compound, functional, E_c − E_F at the interface [eV]
Pt (111) coating on YTaO₄ (1̄11), ML-r2SCAN+rVV10 with HSE06 band edges, 2.7
Cd (0001) coating on Ca-terminated CaSnO₃ (010), ML-r2SCAN+rVV10 with HSE06 band edges, 0.7